Estimates for ideal, clean interfaces

ML-estimated r2SCAN+rVV10 predicts that the YCo5 (0001) [P6/mmm]/Ru (0001) [P6_3/mmc] interface has a work of interfacial separation of 4.4 J/m^2.

ML-estimated r2SCAN+rVV10 predicts that R-3m Ti5Al2C3(0001) on P63/mmc Ti2AlN(0001) has a work of interfacial separation of 4.93 J/m^2.

ML-estimated r2SCAN+rVV10 predicts that the HfRu (111) [Pm-3m]/Nb (111) [Im-3m] interface has a work of interfacial separation of 6.32 J/m^2.

ML-estimated r2SCAN+rVV10 predicts that the InTe (111) [Fm-3m]/ThCu2P2 (10-11) [P-3m1] interface (remark: this method failed a lab check: work of separation) has a work of interfacial separation of 0.71 J/m^2.

ML-estimated r2SCAN+rVV10 gives the NiAl (110) [Pm-3m]/La2O3 (0001) [P-3m1] interface (remark: this method failed a lab check: work of separation) a work of interfacial separation of 1.02 J/m^2.

ML-estimated r2SCAN+rVV10 gives Li2O (111) (antifluorite type) with a Cr (110) overlayer (remark: this method failed a lab check: a work of adhesion's change between two substrates) a work of separation (WoS) of 0.61 J/m^2.

ML-estimated r2SCAN+rVV10 predicts that the Cr2AlC (10-10) [P6_3/mmc]/CaSe (100) [Fm-3m] interface (remark: this method failed a lab check: work of separation) has a work of interfacial separation of 0.48 J/m^2.

ML-estimated r2SCAN+rVV10 gives the TlErS2 (0001) [R-3m]/GaN (100) [F-43m] interface a work of interfacial separation of 0.66 J/m^2.